Machine-learning estimates, not calculations

ML-estimated r²SCAN+rVV10 predicts that a hexagonal C (0001)/trigonal MgBe2N2 (0001) junction (remark: this method failed a lab check: work of separation) has a work of separation per unit area of 0.4 J/m².

ML-estimated r²SCAN+rVV10 predicts that P63/mcm Nb5N6(0001) on Pnma BaCl2(001) (remark: this method failed a lab check: work of separation) has a work of separation per unit area of 1 J/m².

ML-estimated r²SCAN+rVV10 predicts that a cubic Mo3Si (100)/cubic Ba2MgWO6 (110) junction (remark: this method failed a lab check: work of separation) has a work of separation per unit area of 1.4 J/m².

ML-estimated r²SCAN+rVV10 predicts that a rhombohedral RhF3 (01-12)/orthorhombic Si2N2O (110) junction has a work of separation per unit area of 2.3 J/m².

ML-estimated r²SCAN+rVV10 gives a fcc Pd (110)/rhombohedral Pt2Te3 (0001) junction a work of separation per unit area of 2 J/m².

ML-estimated r²SCAN+rVV10 gives an orthorhombic ScGe (010)/tetragonal CuAu (110) junction a work of separation per unit area of 2.4 J/m².

ML-estimated r²SCAN+rVV10 predicts that a monoclinic Ni3Sn4 (001)/tetragonal Ba4Sb2O (001) junction (remark: this method failed a lab check: work of separation) has a work of separation per unit area of 0.9 J/m².

ML-estimated r²SCAN+rVV10 predicts that a tetragonal AlInAs2 (100) [zincblende (110)]/cubic GeTe (110) junction has a work of separation per unit area of 0.9 J/m².

ML-estimated r²SCAN+rVV10 predicts that a hexagonal PbI2 (0001)/rhombohedral RbPrSe2 (10-11) junction has a work of separation per unit area of 0.2 J/m².

ML-estimated r²SCAN+rVV10 predicts that a fcc Cu (111)/hexagonal ScAl3C3 (0001) junction (remark: this method failed a lab check: work of separation) has a work of separation per unit area of 1.6 J/m².

ML-estimated r²SCAN+rVV10 gives a tetragonal FePt (100)/orthorhombic HfSi2 (010) junction a work of separation per unit area of 5.1 J/m².

ML-estimated r²SCAN+rVV10 predicts that a fergusonite NdNbO4 (010)/trigonal CaZn2P2 (0001) junction has a work of separation per unit area of 0.7 J/m².

ML-estimated r²SCAN+rVV10 gives a cubic YPt3 (111)/fcc Au (111) junction a work of separation per unit area of 3 J/m².

ML-estimated r²SCAN+rVV10 predicts that an AlB2-type ThNi2 (10-11)/cubic YZn (110) junction has a work of separation per unit area of 2.6 J/m².

ML-estimated r²SCAN+rVV10 predicts that Fm-3m Rh(110) on F-43m AlP(100) (remark: this method failed a lab check: work of separation) has a work of separation per unit area of 4.1 J/m².

ML-estimated r²SCAN+rVV10 gives a fcc Au (111)/cubic NbRuSb (110) junction (remark: this method failed a lab check: work of separation) a work of separation per unit area of 2.5 J/m².